{"formula": "Co3U2O8", "sg": "Pnnm", "xc": "ML-r2SCAN+U", "ΔE to next CB (same spin) [eV]": 0.01}
{"formula": "CrF₈NaSr₂", "sg": "No. 14", "xc": "ML-r2SCAN+U", "ΔE to next CB (same spin) [eV]": 0.01}
{"formula": "Sr2NdCu2CoO7", "sg": "Ima2", "xc": "ML-r2SCAN meta-GGA", "ΔE to next CB (same spin) [eV]": 0.01}
{"formula": "Cl₂₄GaK₉NaU₃W", "sg": "No. 4", "xc": "ML-r2SCAN+U", "ΔE to next CB (same spin) [eV]": 0.00}
{"formula": "Ce₃O₁₂SrTi₄", "sg": "No. 6", "xc": "ML-r2SCAN+U", "ΔE to next CB (same spin) [eV]": 0.04}
{"formula": "Ca₂CoF₆", "sg": "No. 139", "xc": "ML-r2SCAN+U", "ΔE to next CB (same spin) [eV]": 0.85}
{"formula": "CrInO₆Te", "sg": "No. 163", "xc": "ML-r2SCAN+U", "ΔE to next CB (same spin) [eV]": 1.26}
{"formula": "As₂La₃N₈Np", "sg": "No. 164", "xc": "ML-r2SCAN meta-GGA", "ΔE to next CB (same spin) [eV]": 0.07}
{"formula": "Ca₃Ce₂LaN₆", "sg": "No. 12", "xc": "ML-r2SCAN meta-GGA", "ΔE to next CB (same spin) [eV]": 0.01}
{"formula": "K4Mn3Cl10", "sg": "I4/mmm", "xc": "ML-r2SCAN+U+rVV10", "ΔE to next CB (same spin) [eV]": 0.01}
{"formula": "Cu₂O₆S₃", "sg": "No. 2", "xc": "ML-r2SCAN+rVV10", "ΔE to next CB (same spin) [eV]": 0.08}
{"formula": "CoORbS", "sg": "No. 12", "xc": "ML-r2SCAN+rVV10", "ΔE to next CB (same spin) [eV]": 0.08}